ML-DFT-r2SCAN gives Vac_{Al}^{×} in Cu5AlPb2 in I4/mcm, tetragonal (Al-rich chemical potentials) an E_form of 1.00 eV. ML-DFT-r2SCAN gives a neutral F vacancy in Pt3Sb4O6F6 in I-43m (F-rich) an E_form of 3.80 eV.